* Sr$_{6}$Zn$_{3}$InGa$_{2}$N$_{9}$ (space group C2/m): ML-DFT-r2SCAN incompressibility 100 GPa
* interface of InGaAs (In fraction 0.3125) with InP, (001) orientation, at the in-plane lattice constant of GaAs: ML-HSE06 + SOC (remark: this method failed a lab check) VBO (In$_{0.3125}$Ga$_{0.6875}$As − InP) 0.4 eV
* amorphous Si48Ta41Y11 oxide: ML-DFT-r2SCAN (remark: a learned potential made the glass) energy of formation -3.0 eV per atom
* MgAlVO4 (space group P4122): ML-DFT-r2SCAN predicted band-gap energy 0.8 eV
* Ba$_{2}$GeRu$_{3}$O$_{10}$ (space group P2$_{1}$): ML-DFT-r2SCAN (remark: without LO-TO splitting) maximum zone-center phonon frequency (no LO-TO splitting) 758 1/cm
* InSb (space group F-43m), Mg on In's site: ML-r²SCAN+rVV10 with HSE06 band edges (remark: further charges may be stable) (0/1-) thermodynamic transition level above the valence band edge 0.0 eV
* LiEu$_{2}$Zn (space group P4/mmm): ML-r²SCAN+rVV10 predicted band-gap energy 0.0 eV
* SiO$_{2}$ with a CrFe overlayer: ML-DFT-r2SCAN (remark: a learned potential made the glass) ideal work of separation with unrelaxed surfaces 1.7 J/m²